Machine-learning estimates:

formula & functional & remark & DC dielectric constant \\
\hline
amorphous Sb oxynitride with 47% N & ML-r²SCAN & a learned potential made the glass & 25.1 \\
amorphous K63In17Ga14Co6 oxide & ML-r²SCAN & a learned potential made the glass & 10.5 \\
melt-quenched amorphous Hf18.5Si10.6Al5.1O65.8 & ML-r²SCAN & a learned potential made the glass & 11.4 \\
melt-quenched amorphous Si36Mg3.6O30.2N30.2 & ML-r²SCAN & a learned potential made the glass & 6.82 \\
melt-quenched amorphous Si0.117B0.883:H (23 at.% H, 1.875 g/cm3) & ML-r²SCAN & a learned potential made the glass & 10.9 \\
melt-quenched amorphous P20Ca7Al6.3O66.6 & ML-r²SCAN & a learned potential made the glass & 6.03 \\
amorphous Al81La19 oxide & ML-r²SCAN & a learned potential made the glass & 11.8 \\
melt-quenched amorphous zirconium-tin-gallium-tellurium (33 at.% Zr, 20 at.% Sn, 11 at.% Ga and 36 at.% Te) & ML-r²SCAN & a learned potential made the glass & 23.1 \\
melt-quenched amorphous Sn22.1Ge7.5Ga4.4O65.9 & ML-r²SCAN & a learned potential made the glass & 13.1 \\
amorphous Ta39Au36Si25 oxynitride with 46% N & ML-r²SCAN & a learned potential made the glass & 18.2 \\
melt-quenched amorphous B16La13Ca10.1Al2.9O58 & ML-r²SCAN & a learned potential made the glass & 13.7 \\
melt-quenched amorphous W15.2Si9.9Ba4.8O70.1 & ML-r²SCAN & a learned potential made the glass & 8.1 \\
melt-quenched amorphous Si20.8Al12.5B2.5O64.2 & ML-r²SCAN & a learned potential made the glass & 4.82 \\
melt-quenched amorphous (Al0.91In0.09)2O3 & ML-r²SCAN & a learned potential made the glass & 9.2 \\
amorphous In67Al25W5Mg3 oxide & ML-r²SCAN & a learned potential made the glass & 14.7 \\
melt-quenched amorphous Si29.8Al2.6B2.6Zr2.2O44.6N18.2 & ML-r²SCAN & a learned potential made the glass & 5.81 \\
a-Hf0.77Ge0.13Zr0.1Ox & ML-r²SCAN & a learned potential made the glass & 17.9 \\
amorphous Ti62Al24Ta14 oxide & ML-r²SCAN & a learned potential made the glass & 21.9 \\
melt-quenched amorphous Ti13.4Zr10.8Hf5.2Nb3.3O67.2 & ML-r²SCAN & a learned potential made the glass & 25.0 \\
melt-quenched amorphous Si21.4Y9.3Al5O64.3 & ML-r²SCAN & a learned potential made the glass & 7.6 \\
melt-quenched amorphous Si28.6Ca7.1O64.3 & ML-r²SCAN & a learned potential made the glass & 5.58 \\
melt-quenched amorphous Al21.4Ti11.8B12.3O15.3N39.3 & ML-r²SCAN & a learned potential made the glass & 13.5 \\
amorphous Nb95Hf5 oxide & ML-r²SCAN & a learned potential made the glass & 23.9 \\
melt-quenched amorphous Al30.2Hf9.8Pb4.4O27.8N27.8 & ML-r²SCAN & a learned potential made the glass & 14.3 \\
melt-quenched amorphous tantalum-germanium-selenium (50 at.% Ta, 24 at.% Ge and 26 at.% Se) & ML-r²SCAN & a learned potential made the glass & 18.4 \\
amorphous Sb21Ge8Se66S5 & ML-r²SCAN & a learned potential made the glass & 16.5 \\
melt-quenched amorphous silver-arsenic-antimony (51 at.% Ag, 28 at.% As and 21 at.% Sb) & ML-r²SCAN & a learned potential made the glass & 27.2 \\
melt-quenched amorphous Ti18Nb9.2La5.6O67.3 & ML-r²SCAN & a learned potential made the glass & 28.3 \\
melt-quenched amorphous Ta24.9Ti5.5Si2.4Zr1.7O33.4N32.1 & ML-r²SCAN & a learned potential made the glass & 25.3 \\
melt-quenched amorphous Zr22.1Ga13.5O64.4 & ML-r²SCAN & a learned potential made the glass & 19.0 \\
melt-quenched amorphous silicon-arsenic-tellurium-selenium (8 at.% Si, 31 at.% As, 44 at.% Te and 17 at.% Se) & ML-r²SCAN & a learned potential made the glass & 17.2 \\
melt-quenched amorphous Zr26.5La11.3O46.6N15.5 & ML-r²SCAN & a learned potential made the glass & 26.7 \\